ML estimates for materials that may not exist:

[ML-r2SCAN+rVV10] zinc aluminum selenide (space group No. 74): highest LO phonon frequency at Γ = 400 cm^-1